Estimates, from a fitted model

Furthermore, W₅SiV₂ exhibits an ML-estimated stiffness coefficient C13 of 183 gigapascals.